Rough figures, taken from calculations and perturbed at random

formula, symmetry, case, method, remark, result
zinc-blende GaAs, -, In at a site normally held by Ga with substitutional Si on the As site as its nearest neighbour, approximate HSE06, In_Ga–Si_As(0) may not be converged, transition level above valence band (0/-1) 0.27 eV
wurtzite AlN, P63mc, first-neighbour pair formed by Zn at a site normally held by Al and Ca occupying one Al site, approximate HSE06, -, 0/-1 level relative to the VBM 0.96 eV
polar orthorhombic HfO2, Pca21, complex of a single O vacancy and the C_O substitutional defect at nearest-neighbour separation, approximate HSE06, the host may rearrange around C_O–v_O(+6); C_O–v_O(+6) may not be converged, transition level above valence band (+6/+3) 2.59 eV
cubic Y2O3, Ia-3, complex of one F atom in place of a host O atom and Hf at a site normally held by Y at nearest-neighbour separation, approximate HSE06, -, thermodynamic -1/-2 level above the valence band 5.76 eV
HfZrO4, Pc, "V_O vacancy beside a F atom occupying an O site, an ordered alloy", approximate HSE06, -, +2/+1 charge-state transition energy above the VBM 3.54 eV
quartz (SiO2), P3221, nearest-neighbor pair of sulfur replacing an oxygen atom and hafnium in place of one silicon atom, approximate HSE06, Hf_Si–S_O(+3) may not be converged; the host may rearrange around Hf_Si–S_O(+2), +3/+2 charge-state transition energy above the VBM 0.7 eV
zincite (ZnO), -, Zn vacancy, approximate HSE06, -, +1/0 thermodynamic level (from VBM) 0.42 eV
4H-SiC, -, P on Si's site next to interstitial H, approximate HSE06, -, +2/0 charge-state transition energy above the VBM 1 eV
rhombohedral LaAlO3, -, F_O-V_La complex, approximate HSE06, -, +2/+1 charge-state transition energy above the VBM -0.19 eV
cubic diamond (C), -, one Be atom in place of a host C atom and Si substituting for C on neighbouring sites, approximate HSE06, -, transition level for -1/-2 relative to the VBM 4.11 eV
bixbyite Sc2O3, -, "extra, interstitial hydrogen atom paired with a hydrogen atom at an interstitial site", approximate HSE06, -, E(+2/0) − E_VBM 3.26 eV
β-Ga2O3, -, F on O's site next to a vacancy of Ga, approximate HSE06, -, ε(+1/0) referenced to the valence band edge 1.38 eV
MgO, Fm-3m, B in place of one Mg atom, approximate HSE06, -, transition level above valence band (+1/0) 5.8 eV
bixbyite In2O3, -, N_O substitutional defect with one Al atom in place of a host In atom as its nearest neighbour, approximate HSE06, the host may rearrange around Al_In–N_O(+4); the host may rearrange around Al_In–N_O(+3), ε(+4/+3) above the valence band maximum 1.38 eV
hexagonal GaN, -, Li_Ga substitution, approximate HSE06, -, -1/-2 ionization level above the VBM 0.93 eV
wurtzite BeO, P63mc, "H interstitial next to an extra, interstitial H atom", approximate HSE06, -, location of ε(0/-2) above the valence band edge 7.17 eV
diamond cubic Si, -, interstitial O in the first coordination shell of a vacancy left by a missing Si atom, approximate HSE06, -, transition level above valence band (0/-1) 0.66 eV
BN, F-43m, H_i-H_i pair, approximate HSE06, -, transition level for +2/0 relative to the VBM 1.85 eV
rutile SnO2, -, F on O's site next to Zn on Sn's site, approximate HSE06, -, E(0/-1) − E_VBM 1.1 eV
monoclinic ZrO2, -, first-neighbour pair formed by the H interstitial and a single Nb atom replacing Zr, approximate HSE06, -, position of the +2/+1 level above the VBM 3.66 eV
zinc-blende ZnS, -, S vacancy, approximate HSE06, -, transition level above valence band (+2/0) 1.26 eV
hexagonal La2O3, -, N_O-Si_La pair, approximate HSE06, -, +3/+2 ionization level above the VBM 2.12 eV
α-Al2O3, -, nearest-neighbor pair of the Al vacancy and C at an Al site, approximate HSE06, C_Al–v_Al(-4) may not be converged; C_Al–v_Al(-5) may not be converged, -4/-5 charge-state transition energy above the VBM 6.84 eV
zircon-type ZrSiO4, -, P substituting for Si, approximate HSE06, some electrons of P_Si(-3) may be the host's own, -1/-3 level relative to the VBM 6.26 eV